At the ML-RPBE level, the (001) surface of Ti4Cr2Au5 (Imma) shows a ΔE_ads(CH3) at the RPBE level of 0.8 eV.